Approximate values: calculated results with some random noise added.

Result for As_Si in the film at the a-Ti₀.₅₀Si₀.₅₀/Si interface (wide sample 5, site 11, coordination: 4 Ti, 3 Si), approximate HSE06 (VASP, unrelaxed) level, n-SBH change: 0.0 eV.
The short answer is that the approximate DFT-r2SCAN upper bound on the migration barrier in the (0 1 0) plane for diffusion of interstitial silver in polar orthorhombic hafnia (Pca2₁, 1+ charge state) is about 1.50 eV.
Based on approximate r2SCAN+rVV10 with HSE06 band edges, the valence band offset (AlN relative to LiRhO₂) for hexagonal AlN(0001)A grown on rhombohedral LiRhO₂(0001) is estimated at 1.14 eV.
If you need the association energy for neutral pair from neutral constituents (energy released on pairing) for a nearest-neighbor Cl(Se)–Hᵢ pair in 2H-tungsten diselenide, approximate DFT-HSE06 gives about 0.69 eV.
Within approximate DFT-HSE06, the metastable (−/2−) defect level below the bottom of the conduction band for a nearest-neighbor Mg(Si)–Hᵢ pair in β-silicon nitride (P6₃/m) comes to about 0.04 eV.
For the metastable (2−/3−) defect level below the bottom of the conduction band of a nearest-neighbor Lu(Hf)–Sn(Hf) pair in baddeleyite-type hafnia, approximate DFT-HSE06 yields 0.7 eV.
In the case of a nearest-neighbor F(O)–Sn(Zn) pair in wurtzite zinc(II) oxide, the E_rel (lowest found at r = 3.79 Å, q = +3, zero at the nearest pair) from approximate DFT-r2SCAN is about -0.3 eV.
Modelling tantalum-vacancy-assisted migration of tantalum-site zirconium in rock-salt tantalum monocarbide (Fm3̄m) with approximate DFT-r2SCAN, one finds that the 3D migration barrier is about 5.26 eV.
Approximate DFT-r2SCAN solute–vacancy pair binding energy (negative = repulsive) for rhodium-vacancy-assisted migration of rhodium-site zinc in fcc rhodium metal (Fm3̄m): about 0.0 eV.
For the migration barrier E_m in the [0 0 1] direction of diffusion of interstitial chromium in β-silicon nitride (P6₃/m, 1+ charge state, unpaired electrons: 5), approximate DFT-HSE06 yields 0.1 eV.
Here the electron Schottky barrier for Au on H-terminated diamond(001) (remark: this method failed its lab check) is given by approximate r2SCAN with HSE06 band edges as about 5.1 eV.
Checked the approximate DFT-r2SCAN 3D migration energy E_m (upper bound) for diffusion of interstitial indium in hexagonal lanthana (P3̄m1, 3+ charge state) (remark: The lowest form's or the saddle's largest moves, in the smaller cell and then in HSE06, add up to over 0.8 Å, so HSE06's value is less sure) and got 3.09 eV.
